All values below are estimates from a machine-learned model of what the named method would give, not calculations or measurements. Some random noise has been added.

System: the Zr interstitial placed at the HfRh$_3$-on-silicon(111) interface (remark: an idealized interface); functional: ML-r²SCAN; segregation energy (dopant energy at the best interface site minus that inside the semiconductor): -3.2 eV.
With exchange and correlation described by ML-r²SCAN, the relaxed work of separation (cost per unit area of detaching the film, with the impurity on the more favourable face) for an interface holding 7.4 atoms of F per square nanometre between osmium(0001) and titanium dioxide (100) (rutile structure) (remark: not checked against measurements) is 1.77 J m⁻².
Within ML-HSE06, the binding energy of the complex (positive means attraction) for neutral defects for a pair made of a Zr interstitial and a Li interstitial (Zr_{i}–Li_{i}) in cubic GaAs comes to 0.6 eV.
The entry for Al$_3$Sc(111) on aluminum fluoride (01$\bar{1}$2) (rhombohedral trifluoride type) with a sheet density of 6.2e14 S atoms per cm² between them (remark: this method failed a lab check: a work of adhesion's change between two substrates) records the ML-r²SCAN+rVV10 work of separation as 0.4 J m⁻².
The relaxed work of adhesion for the CuZn(110)/dinickel boride (101) (CuAl2 type) stack with S at an areal density of 7.3 nm^-2 between the layers (remark: this method has passed no lab check, and failed one on pairs that react), according to ML-r²SCAN+rVV10, is 1.4 J m⁻².
The binding energy (positive if they attract) (between neutral defects) that ML-HSE06 assigns to the Zn–Sb complex (Znᵢ–Sb(Se)) in 2H-tungsten diselenide is about 1.2 eV.
The ML-r²SCAN+rVV10 relaxed adhesion energy (work per area to split the interface, minimized over which surface keeps the impurity) for the iridium(111)-on-osmium dioxide (110) (rutile type) interface carrying 3.3e14 atoms/cm² of Cl (remark: this method has passed no lab check, and failed one on pairs that react) is 0.76 J m⁻².
The relaxed work of separation that ML-r²SCAN assigns to Cu$_3$Au(111) in contact with aluminum fluoride (10$\bar{1}$0) (rhombohedral trifluoride type) across an interface containing C impurities at 5.0e14 cm⁻² (remark: not checked against measurements) is 0.21 J m⁻².
Density functional theory with ML-HSE06 puts the defect-defect binding energy for monolayer molybdenum ditelluride with an adsorbed F atom sitting right next to the S adatom (remark: all defects neutral) at 1.3 eV.
In the ML-r²SCAN description of interstitial Zn at the boundary between germanium(111) and a film of YRh$_5$ (remark: an idealized interface), the interfacial dopant segregation energy is -2.3 eV.
With ML-HSE06, the binding energy (positive if they attract) (between neutral defects) for W on Ge's site next to interstitial Au in zinc-blende SiGe (F-43m, an ordered alloy) is about 1.6 eV.
Here the binding energy (positive if they attract) (between neutral defects) for a Zn_i-W_i pair in α-germanium is given by ML-HSE06 as 1.2 eV.
What does ML-r²SCAN give for the interfacial work of separation (both surfaces relaxed, impurity retained by the one that binds it more strongly) of the nickel monoaluminide (110)/zirconium monosilicide (111) (FeB type) interface after the addition of 3/4 ML of S (remark: not checked against measurements)? 1.5 J m⁻².
Going by ML-r²SCAN, the segregation energy for Ga substituting for Si located at the silicon(110)/palladium monosilicide boundary (remark: an idealized interface) should be -1.3 eV.
In ML-r²SCAN+rVV10, the work of separation after relaxation associated with copper(001) on vanadium pentoxide (001) (shcherbinaite type) with 4.1 atoms/nm² of Mn where the two meet (remark: this method failed a lab check: a work of adhesion's change between two substrates) is 1.5 J m⁻².
For the bulk-to-interface segregation energy of a-La$_{0.6}$Al$_{0.4}$O$_{1.5}$ on germanium(001) with substitutional Be at the interface (remark: an idealized interface; a learned potential made the glass), ML-r²SCAN yields -1.55 eV.
Our ML-HSE06 estimate of the binding energy (positive = bound) for neutral defects for the Si–Au complex (Si_{O}–Auᵢ) in beta-Ga₂O₃ is about 0.5 eV.
If ML-r²SCAN is used for an extra Ti atom between lattice sites at the buried interface of hafnium digermanide (C49)-covered silicon(110) (remark: an idealized interface), the resulting interface segregation energy is about -1.74 eV.
